Neural-network predictions (not calculations):

We ran ML-r2SCAN+U on CuW7(P2O7)8 in P-1 and found that its electron mass (along c) is 11.6 m_e.

When BaSrGa2H10 in P21/c is calculated with ML-r2SCAN, the electron mass (along c) is 0.91 m_e.

We ran ML-r2SCAN+rVV10 on Bi2CaMgRb2 in #115 and found that its electron mass (along c) is 0.155 m_e.

We ran ML-r2SCAN+rVV10 on C6H14Cl4N4 in #157 and found that its electron mass (along c) is 2.83 m_e.